Compound & Symmetry & Method & Remark & Result \\
\hline
PbSnO3/KTaO3 on PbHf0.75Ti0.25O3(001) & - & an ML model of a dielectric-dependent hybrid+SOC & this method failed a lab check & conduction band step from the first layer to the second layer 0.06 eV \\
lithium rhenium selenide LiReSe₃ & Im3̄ & ML-DFT-r2SCAN & - & estimated band gap E_g 0.04 eV \\